Estimated by a model fitted to DFT

ML-estimated r2SCAN gives the +1 state of Ni on interstitial sites in HfO2 (monoclinic) a migration enthalpy of 2.7 eV.
surrogate HSE06 predicts that a complex of a silicon atom occupying an aluminum site and a Cr_i interstitial in alpha-Al2O3 (remark: shallow levels aren't counted) has a E_C − ε(0/-1) of 1.8 eV.